Estimates for ideal, clean interfaces

Crystal & Method & Remark & Result \\
\hline
I4/mmm In(101) on P42/mnm NiF2(101) & ML-r²SCAN+rVV10 & this method failed a lab check: work of separation & work of separation per unit area 0.47 J/m2 \\
film of ZnGa$_{2}$O$_{4}$(100) on CsCl(100) & ML-r²SCAN+rVV10 & - & work of separation per unit area 0.99 J/m2 \\
film of SnO$_{2}$(100) on ScAuSn(110) & ML-r²SCAN+rVV10 & - & work of separation per unit area 2.19 J/m2 \\
film of NiSi$_{2}$(111) on TiS$_{3}$(10$\bar{1}$) & ML-r²SCAN+rVV10 & this method failed a lab check: work of separation & work of separation per unit area 0.89 J/m2 \\
film of Pt$_{2}$Si(112) on NbGa$_{3}$(101) & ML-r²SCAN+rVV10 & - & work of separation per unit area 2.93 J/m2 \\
C2/m Ta2Te3(20-1) on I4/m Ti5Se4(110) & ML-r²SCAN+rVV10 & - & work of separation per unit area 0.61 J/m2 \\
film of Gd$_{2}$BiO$_{2}$(001) on V$_{3}$Sn(100) & ML-r²SCAN+rVV10 & - & work of separation per unit area 2.83 J/m2 \\
Re(0001) deposited on TiAl-terminated Ti$_{3}$AlN(001) (antiperovskite structure) & ML-r²SCAN+rVV10 & this method has passed no lab check, and failed one on pairs that react & interface separation energy 4.23 J/m2 \\
film of Ti(10$\bar{1}$0) on CuAl$_{2}$(101) & ML-r²SCAN+rVV10 & - & work of separation per unit area 3.75 J/m2 \\
film of ThP(100) on MnAl(001) & ML-r²SCAN+rVV10 & - & work of separation per unit area 2.45 J/m2 \\
P-6m2 WC(10-10) on P3121 GeO2(10-10) & ML-r²SCAN+rVV10 & this method failed a lab check: work of separation & work of separation per unit area 2.22 J/m2 \\
film of MoSe$_{2}$(0001) on rhombohedral CuAlO$_{2}$(01$\bar{1}$2) & ML-r²SCAN+rVV10 & - & work of separation per unit area 0.46 J/m2 \\
Pmmn Ag3Sn(100) on P63/mmc Ti2AlN(0001) & ML-r²SCAN+rVV10 & - & work of separation per unit area 3.65 J/m2 \\
film of NbAs(101) on CaPtO$_{3}$(001) & ML-r²SCAN+rVV10 & this method failed a lab check: work of separation & work of separation per unit area 2.07 J/m2 \\
film of ScAlO$_{3}$(001) on RuP$_{2}$(010) & ML-r²SCAN+rVV10 & - & work of separation per unit area 1.52 J/m2 \\
film of MgAu(110) on GaS(0001) & ML-r²SCAN+rVV10 & this method failed a lab check: work of separation & work of separation per unit area 0.42 J/m2 \\
film of CdCl$_{2}$(0001) on ZnSe(111)A & ML-r²SCAN+rVV10 & - & work of separation per unit area 0.29 J/m2 \\
film of As(0001) on Ni$_{3}$P(110) & ML-r²SCAN+rVV10 & - & work of separation per unit area 1.28 J/m2 \\
film of CoB(001) on As$_{2}$Te$_{3}$(100) & ML-r²SCAN+rVV10 & this method failed a lab check: work of separation & work of separation per unit area 1.75 J/m2 \\
P4/mmm PdHg(110) on P21/m HfSe3(001) & ML-r²SCAN+rVV10 & this method failed a lab check: work of separation & work of separation per unit area 0.79 J/m2 \\
Fe(110) deposited on Mo$_{2}$B(101) (CuAl2 structure) & ML-r²SCAN+rVV10 & this method has passed no lab check, and failed one on pairs that react & interface separation energy 4.69 J/m2 \\
film of ScPt(110) on Er(0001) & ML-r²SCAN+rVV10 & - & work of separation per unit area 2.81 J/m2 \\
film of Zr(0001) on AuSn(10$\bar{1}$0) & ML-r²SCAN+rVV10 & - & work of separation per unit area 2.87 J/m2 \\
film of NbIr(101) on TiB(101) & ML-r²SCAN+rVV10 & - & work of separation per unit area 4.46 J/m2 \\